Learned estimates of DFT results for known or invented materials (not calculations):

At the ML-HSE06 with spin–orbit coupling level, the Ga<sub>0.75</sub>In<sub>0.25</sub>As–Ga<sub>0.375</sub>Al<sub>0.625</sub>Sb heterointerface, strained to GaSb (001) (remark: this method failed a lab check) shows a CBM of Al<sub>0.625</sub>Ga<sub>0.375</sub>Sb relative to In<sub>0.25</sub>Ga<sub>0.75</sub>As of 1.29 eV.